Estimated by a model fitted to DFT

surrogate r2SCAN+rVV10 predicts that Cmcm ZrGe2(021) on I4mm Pb2ZrTiO6(100) [perovskite (110)] (remark: this method failed a lab check: work of separation) has a separation work of 1.06 J/m^2.
surrogate r2SCAN+rVV10 predicts that a film of Pt(111) on Ni2Si(101) (remark: this method has passed no lab check, and failed one on pairs that react) has an ideal work of separation (W_sep) of 4.2 J/m^2.
surrogate r2SCAN+rVV10 predicts that a film of LaMg(110) on monoclinic Al2O3(100) (remark: this method failed a lab check: work of separation) has a separation work of 0.8 J/m^2.
surrogate r2SCAN+rVV10 predicts that Pnma Ru4Si3(001) on I4/mmm NbGa3(112) has a separation work of 3.31 J/m^2.
surrogate r2SCAN+rVV10 predicts that P63/mmc Os(0001) on Pm-3m BaMoO3(110) has a separation work of 1.84 J/m^2.
surrogate r2SCAN+rVV10 predicts that a film of NdOBr(001) on Ba2SnO4(001) has a separation work of 0.32 J/m^2.
surrogate r2SCAN+rVV10 predicts that a film of ZrB12(110) on Ag(111) has a separation work of 2.19 J/m^2.
surrogate r2SCAN+rVV10 gives a film of Rh2P(110) on ZrMo2O8(001) (remark: this method failed a lab check: work of separation) a separation work of 0.92 J/m^2.
surrogate r2SCAN+rVV10 predicts that a film of AlSb(111)A on rhombohedral Ga2O3(0001) has a separation work of 1.25 J/m^2.
surrogate r2SCAN+rVV10 predicts that a film of Cu(110) on SnTe(100) (remark: this method failed a lab check: work of separation) has a separation work of 1.66 J/m^2.
surrogate r2SCAN+rVV10 gives a film of Ti(10-10) on ScVO4(110) (remark: this method failed a lab check: work of separation) a separation work of 4.01 J/m^2.
surrogate r2SCAN+rVV10 predicts that P6/mmm CoSn(10-10) on Fm-3m Au(100) has a separation work of 2.56 J/m^2.
surrogate r2SCAN+rVV10 gives R-3m LiPb(10-11) on Pnnm OsSb2(101) (remark: this method failed a lab check: work of separation) a separation work of 1.56 J/m^2.
surrogate r2SCAN+rVV10 gives a film of Bi(0001) on Si-terminated Mo3Si(110) (remark: this method has passed no lab check, and failed one on pairs that react) an ideal work of separation (W_sep) of 1.01 J/m^2.
surrogate r2SCAN+rVV10 predicts that a film of Ni2Si(101) on Pt2Si(112) has a separation work of 3.25 J/m^2.
surrogate r2SCAN+rVV10 gives a film of TaB(111) on Gd2BiO2(001) a separation work of 2.69 J/m^2.